## CaAuSn in P-62m
ML-r²SCAN results
plasma energy: 3.6 eV

## La2Ni9Al in Cmmm
ML-r²SCAN results
plasma energy: 3.0 eV

## ScNi5Si2 in Immm
ML-r²SCAN results
plasma energy: 3.4 eV

## Lu3CCu in Cmmm
ML-r²SCAN results
plasma energy: 2.5 eV

## Ta3Al3SiO in P4/mbm
ML-r²SCAN results
plasma energy: 3.7 eV

## SrLaY2Ga24 in Immm
ML-r²SCAN results
plasma energy: 4.8 eV

## Ge2Ag5 in P-1
ML-r²SCAN results
plasma energy: 5.6 eV

## Sr16Mn6Zn27Ga3Ni2 in Cmcm
ML-r²SCAN results
plasma energy: 1.9 eV

## Nb2MnAl3 in P63/mmc
ML-r²SCAN results
plasma energy: 2.1 eV

## LaNi2Ge3 in P6/mmm
ML-r2SCAN, from the Fermi surface results
⟨ħω_p⟩: 4.3 eV

## Y6Bi2As3Te in C2/m
ML-r2SCAN+rVV10 results
plasma energy: 3.0 eV

## Co3Ni in Pmmn
ML-r²SCAN results
plasma energy: 6.3 eV

## NaCd12In in Ima2
ML-r²SCAN results
plasma energy: 5.5 eV

## LaFeAsN in P4/nmm
ML-r²SCAN results
plasma energy: 1.6 eV

## Nb5Co in Cmmm
ML-r²SCAN results
plasma energy: 4.8 eV

## Na2Y12Zn3In2Ag in Immm
ML-r²SCAN results
plasma energy: 1.5 eV